# Values estimated by a neural network for known or invented materials (not first-principles results)

1. cubic RhAgMg (space group F$\bar{4}$3m): ML-r²SCAN bare Drude plasma energy 5.1 eV
2. orthorhombic Al$_{2}$ZnCrPt$_{12}$ (space group Pmmm): ML-r²SCAN bare Drude plasma energy 4.0 eV
3. monoclinic Ti$_{3}$NbSi$_{8}$ (space group C2/m): ML-r²SCAN bare Drude plasma energy 4.0 eV
4. tetragonal Au$_{2}$ZnBi (space group P4/mmm): ML-r²SCAN bare Drude plasma energy 7.3 eV
5. cubic SrMgCu$_{4}$ (space group F$\bar{4}$3m): ML-r²SCAN bare Drude plasma energy 4.9 eV
6. Cu6CaO8 (space group Fm-3m): ML-r²SCAN bare Drude plasma energy 1.6 eV
7. rhombohedral Y$_{3}$Ni$_{7}$Sc$_{2}$ (space group R$\bar{3}$m): ML-r²SCAN bare Drude plasma energy 3.0 eV
8. orthorhombic Ca$_{2}$Ga$_{2}$Al$_{3}$ (space group Pmma): ML-r²SCAN bare Drude plasma energy 4.0 eV
9. tetragonal Ca$_{2}$Ni$_{3}$AuSn$_{4}$ (space group P$\bar{4}$m2): ML-r²SCAN bare Drude plasma energy 4.9 eV
10. hexagonal CaMgCu (space group P$\bar{6}$2m): ML-r²SCAN bare Drude plasma energy 4.9 eV
11. trigonal Mn$_{2}$Co$_{5}$Ir$_{4}$Ru$_{5}$ (space group P3m1): ML-r²SCAN bare Drude plasma energy 3.7 eV
12. tetragonal SrCrIrP$_{2}$ (space group I$\bar{4}$m2): ML-r²SCAN bare Drude plasma energy 3.1 eV
13. Ba8In6Ni3Rh5 (space group P31m): ML-r²SCAN bare Drude plasma energy 2.1 eV
14. monoclinic BaRhSc$_{11}$ (space group C2/m): ML-r²SCAN bare Drude plasma energy 1.7 eV
15. V5O2N (space group C2/c): ML-r²SCAN bare Drude plasma energy 2.3 eV
16. hexagonal Pu$_{5}$Si$_{3}$ (space group P6$_{3}$/mcm): ML-r²SCAN bare Drude plasma energy 1.4 eV
17. tetragonal CuLuTe (space group P4/nmm): ML-r2SCAN+rVV10 bare Drude plasma energy 2.6 eV
18. tetragonal BaSrRuO$_{4}$ (space group I4mm): ML-r²SCAN bare Drude plasma energy 2.5 eV
19. orthorhombic Hf$_{3}$Zn$_{2}$Al$_{3}$ (space group Cmcm): ML-r²SCAN bare Drude plasma energy 3.1 eV
20. tetragonal Hf$_{2}$CrAg (space group P4/mmm): ML-r²SCAN bare Drude plasma energy 4.0 eV
21. tetragonal La$_{3}$YIn$_{4}$ (space group P4/mmm): ML-r²SCAN bare Drude plasma energy 3.0 eV
22. Ru2ZnB2 (space group I4/mmm): ML-r²SCAN bare Drude plasma energy 3.9 eV
23. tetragonal Zr$_{2}$PdAl (space group P4/mmm): ML-r²SCAN bare Drude plasma energy 4.5 eV
24. Ti6RhP2 (space group P-62m): ML-r²SCAN bare Drude plasma energy 3.0 eV